Estimates for ideal, clean interfaces

Task: estimate the ML-predicted r2SCAN+rVV10 result for Ho(0001) (P63/mmc) grown on Sr2PdO3(001) (Immm) (remark: this method failed a lab check: work of separation).
Answer: work of separation 2.29 J/m2

Task: estimate the ML-predicted r2SCAN+rVV10 result for Nb3Te4(10-10) (P63/m) grown on SrSiO3(11-1) (C2/c) (remark: this method failed a lab check: work of separation).
Answer: work of separation 0.84 J/m2

Q: What does ML-predicted r2SCAN+rVV10 give for Cr(100) (Im-3m) grown on LaCuO2(01-12) (R-3m) (remark: this method failed a lab check: work of separation)?
A: The work of separation is 1.66 J/m2.

Task: estimate the ML-predicted r2SCAN+rVV10 result for DyH2(110) (Fm-3m) grown on YSi2(11-20) (P6/mmm).
Answer: work of separation 1.25 J/m2

Task: estimate the ML-predicted r2SCAN+rVV10 result for Fm-3m TaN(100) on Pnma TiB(001).
Answer: work of separation 5.5 J/m2

Task: estimate the ML-predicted r2SCAN+rVV10 result for LaCuOS(102) (P4/nmm) grown on SnO(001) (P4/nmm).
Answer: work of separation 0.56 J/m2

Task: estimate the ML-predicted r2SCAN+rVV10 result for Pnma BaCu2Se2(101) on Fm-3m LiI(111).
Answer: work of separation 0.84 J/m2

Q: What does ML-predicted r2SCAN+rVV10 give for PtGeSe(010) (Pca21) grown on SrAgP(10-10) (P63/mmc)?
A: The work of separation is 0.81 J/m2.

Q: What does ML-predicted r2SCAN+rVV10 give for Ni3Sn4(001) (C2/m) grown on Co(111) (Fm-3m)?
A: The work of separation is 2.92 J/m2.

Task: estimate the ML-predicted r2SCAN+rVV10 result for Ni3Se2(10-11) (R32) grown on Y2BiO2(001) (I4/mmm).
Answer: work of separation 2.29 J/m2

Task: estimate the ML-predicted r2SCAN+rVV10 result for TaN(100) (Fm-3m) grown on MgPd(111) (Pm-3m).
Answer: work of separation 1.98 J/m2

Task: estimate the ML-predicted r2SCAN+rVV10 result for Zr(0001) (P63/mmc) grown on ZrNi3(10-11) (P63/mmc).
Answer: work of separation 4.76 J/m2

Q: What does ML-predicted r2SCAN+rVV10 give for the C49-type TiSi2(001)–Sc(0001) interface (remark: this method has passed no lab check, and failed one on pairs that react)?
A: The work of separation is 3.53 J/m2.

Task: estimate the ML-predicted r2SCAN+rVV10 result for TiSe2(0001) (P-3m1) grown on BaSiF6(11-20) (R-3m) (remark: this method failed a lab check: work of separation).
Answer: work of separation 0.21 J/m2

Q: What does ML-predicted r2SCAN+rVV10 give for CoPt(001) (P4/mmm) grown on NdGa2(0001) (P6/mmm)?
A: The work of separation is 4.04 J/m2.

Task: estimate the ML-predicted r2SCAN+rVV10 result for Hf5Te4(110) (I4/m) grown on Ti3InN(100) (Pm-3m).
Answer: work of separation 1.62 J/m2